Rough figures, taken from calculations and perturbed at random.

Next is Cl in an interfacial interstitial site of the Si0.5Ge0.5/Si(111) heterostructure (1.95×10¹⁴/cm²) (remark: the alloy is an ordered stand-in), where approximate r2SCAN puts the interstitial site energy at the interface, referenced to the main interface site at -0.01 eV.
We consider substitutional Ge on the Al or Ga site at the Al0.25Ga0.75N/GaN(0001) heterointerface (2.85×10¹⁴/cm²), for which the approximate HSE06 energy at the Al site in bulk Al0.25Ga0.75N relative to the main interface site is about -0.01 eV.
With approximate r2SCAN, the ΔE (substituting for Ge in Ge atomic layer 3, relative to the main interface site) for the GaAs/Ge(001) heterojunction with Sn replacing an interfacial Ge atom (1.55×10¹⁴/cm²) is about 0.14 eV.
As for substitutional Tl on Ge or Si sites at the Si0.75Ge0.25/Si(110) interface (1.19×10¹⁴/cm²) (remark: the alloy is an ordered stand-in), the energy on the Si site in the first atomic layer of Si0.75Ge0.25 relative to the main interface site with approximate r2SCAN comes out at 0.00 eV.
Note that the approximate HSE06 energy at the N site in bulk GaN relative to the main interface site for the Se-on-N substitutional defect at the interface of AlN on (0001)-oriented GaN (2.85×10¹⁴/cm²) is about -0.02 eV.
Approximate HSE06 puts the energy change on moving the impurity from the main interface site to a substitutional site in the first germanium atomic layer for Cl_i at the Ge/Si(111) heterointerface (1.95×10¹⁴/cm²) (remark: another sort of site lies lower) at -0.50 eV.
Applied to B in place of Ge or Si at the interface of Si on Si0.75Ge0.25(001) (1.66×10¹⁴ per cm²) (remark: the alloy is an ordered stand-in), approximate HSE06 gives the E_rel (replacing Si, Si0.75Ge0.25 atomic layer 3, ref. main interface site) as about 0.0 eV.
Based on approximate r2SCAN, the energy with respect to the main interfacial site when replacing Ge in the germanium interior for Cl in an interfacial interstitial site of the GaAs/Ge(110) heterostructure (1.46×10¹⁴/cm²) is estimated at 0.54 eV.
System: substitutional C on Ge or Si sites at the Si0.5Ge0.5/Si(111) interface (1.95×10¹⁴/cm²) (remark: the alloy is an ordered stand-in); functional: approximate r2SCAN; ΔE (substituting for Si in Si atomic layer 3, relative to the main interface site): 0.04 eV.
Note that the approximate HSE06 dopant energy on the Si lattice site in the second Si atomic layer from the interface, relative to the primary interface site for C in place of Ge or Si at the interface of Ge on Si(110) (1.59×10¹⁴ per cm²) is 0.0 eV.
The table lists the approximate r2SCAN energy change on moving the impurity from the main interface site to a substitutional site in the first silicon atomic layer for substitutional In on Ge or Si sites at the Si0.5Ge0.5/Si(110) interface (1.19×10¹⁴/cm²) (remark: the alloy is an ordered stand-in) as about 0.06 eV.
Property: energy at the Ge site in the second atomic layer of Si0.5Ge0.5 relative to the main interface site; system: substitutional In on Ge or Si sites at the Si0.5Ge0.5/Si(001) interface (1.69×10¹⁴/cm²) (remark: the alloy is an ordered stand-in); approximate HSE06 value: about 0.1 eV.
In approximate r2SCAN, the energy at the Al site in bulk In0.5Al0.5As relative to the main interface site associated with substitutional Ga on the Al or In site at the In0.5Al0.5As/InP(001) heterointerface (1.43×10¹⁴/cm²) is about 0.01 eV.
